Neural-network predictions for known or invented materials (not first-principles results).

1. In7Pt5 in Cmmm: ML-DFT-r2SCAN interband part of Im ε(ω) at a photon energy of 5 eV 7.07